Ga (010)/IrO2 (100) (rutile structure) was studied in ML-r2SCAN+rVV10 (remark: this method failed a lab check), where its work of separation (WoS) equals 3.0 J m-2.